Machine-learning estimates, not calculations

## monoclinic HfO2, substitutional W on the Hf sublattice paired with a Na interstitial
ML-predicted HSE06 results
remark: shallow levels aren't counted
+3/+2 charge-state transition energy above the VBM: 2.62 eV